These calculated values have been blurred a little, so none is exact.

For a pair made of an O monovacancy and a substitutional Zr impurity at the La site (VO–ZrLa) in A-lanthanum oxide, approximate r²SCAN gives the ΔE relative to the closest pair (lowest found, q = +3, d = 3.68 Å) as about 0.5 eV.
Note on a pair made of a substitutional N impurity at the O site and a substitutional Lu impurity at the Hf site (NO–LuHf) in baddeleyite-type hafnium oxide: ΔE relative to the closest pair (lowest found, q = -2, d = 4.49 Å) with approximate r²SCAN is -0.08 eV.
With approximate r²SCAN, the ΔE relative to the closest pair (lowest found, q = 0, d = 4.71 Å) for a pair made of a F monovacancy and a substitutional O impurity at the F site (VF–OF) in fluorite calcium fluoride is 0.1 eV.
Approximate r²SCAN puts the ΔE relative to the closest pair (lowest found, q = +3, d = 4.57 Å) for F on O's site next to a vacancy of O in cubic Y2O3 (Ia-3) at 0.45 eV.
Here the ΔE relative to the closest pair (lowest found, q = 0, d = 4.87 Å) for a pair made of a substitutional Y impurity at the Hf site and a substitutional F impurity at the O site (YHf–FO) in monoclinic hafnium oxide (#14) is given by approximate r²SCAN as 0.5 eV.
Applied to a pair made of a C monovacancy and a substitutional Sc impurity at the Si site (VC–ScSi) in 4H-silicon carbide (#186), approximate r²SCAN gives the ΔE relative to the closest pair (lowest found, q = -1, d = 3.61 Å) as 2.3 eV.
